Machine-learning estimates for materials that may not exist:

Ca4O19P6 [P-1], Li dopant on a Ca site, in the growth that favours it most by ML-r2SCAN with HSE06 band edges (remark: further charges may be stable) → formation energy at the VBM for charge state -1 3.20 eV
C3O9Y2 [I2_13], Ni dopant on an O site, in the growth that favours it most by ML-r2SCAN with HSE06 band edges (remark: further charges may be stable) → formation energy at the VBM for charge state -1 8.28 eV
Ge3Se2Te [P3m1], In at an interstitial site, in the growth that favours it most by ML-r2SCAN+rVV10 with HSE06 band edges (remark: further charges may be stable) → formation energy at the VBM for charge state -1 3.30 eV
BiPdY [F-43m], H at an interstitial site, in the growth that favours it most by ML-r2SCAN with HSE06 band edges (remark: further charges may be stable) → formation energy at the VBM for charge state -1 1.46 eV
As4CdMgSn2 [I-4], H at an interstitial site, in the growth that favours it most by ML-r2SCAN+rVV10 with HSE06 band edges (remark: further charges may be stable) → formation energy at the VBM for charge state -1 2.82 eV
Si3Ni4GeAs6P2 [Pm], Ge on P's site, in the growth that favours it most by ML-r2SCAN with HSE06 band edges (remark: further charges may be stable) → formation energy at the VBM for charge state -1 0.46 eV
As3GaIn2 [Cc], As-on-In antisite, in the growth that favours it most by ML-r2SCAN with HSE06 band edges (remark: further charges may be stable) → formation energy at the VBM for charge state -1 2.92 eV
pyrochlore Hf2Ho2O7, Cl dopant on an O site, in the growth that favours it most by ML-r2SCAN with HSE06 band edges (remark: further charges may be stable) → formation energy at the VBM for charge state -1 7.24 eV
Mg3O8V2 [R-3m], Cr dopant on a Mg site, in the growth that favours it most by ML-r2SCAN with HSE06 band edges (remark: further charges may be stable) → formation energy at the VBM for charge state -1 5.62 eV
CdAlSbTe [Pmm2], Te on Al's site, in the growth that favours it most by ML-r2SCAN+rVV10 with HSE06 band edges (remark: further charges may be stable) → formation energy at the VBM for charge state -1 2.83 eV
AlCu4LiMg20S24 [P1], Li-on-Mg antisite, in the growth that favours it most by ML-r2SCAN+rVV10 with HSE06 band edges (remark: further charges may be stable) → formation energy at the VBM for charge state -1 1.41 eV
CGe [P3m1], C vacancy, in the growth that favours it most by ML-r2SCAN with HSE06 band edges (remark: further charges may be stable) → formation energy at the VBM for charge state -1 5.40 eV
Sr3P6O6N8 [P-3], interstitial H, in the growth that favours it most by ML-r2SCAN with HSE06 band edges (remark: further charges may be stable) → formation energy at the VBM for charge state -1 5.10 eV
SSr [Fm-3m], Sr vacancy, in the growth that favours it most by ML-r2SCAN+rVV10 with HSE06 band edges (remark: further charges may be stable) → formation energy at the VBM for charge state -1 3.85 eV
Mg2Si5O12 [P2/c], Ge on O's site, in the growth that favours it most by ML-r2SCAN with HSE06 band edges (remark: further charges may be stable) → formation energy at the VBM for charge state -1 8.19 eV
Hf3S8Zr [R-3m], N dopant on a S site, in the growth that favours it most by ML-r2SCAN+rVV10 with HSE06 band edges (remark: further charges may be stable) → formation energy at the VBM for charge state -1 2.04 eV